Ba1 Cr1 N4 Zn2 (Pmn2₁, No. 31) by ML-DFT (r2SCAN) -> estimated E_gap 1.3 eV